compound	symmetry	functional	surface formation energy [J/m^2]
monoclinic Rb2GeSe4(11-1) slab	C2/m	ML-r²SCAN+rVV10	0.23